Neural-network predictions for materials that may not exist:

Calculations on Y2TlSb (P-1) with ML-HSE06 yield an estimated band gap of 0.00 eV.